# Output of a DFT surrogate for real and hypothetical materials (not simulated directly)

ML-HSE06 hybrid DFT predicts that InGaCl3 (P21/m) has an optical dielectric constant of 3.81.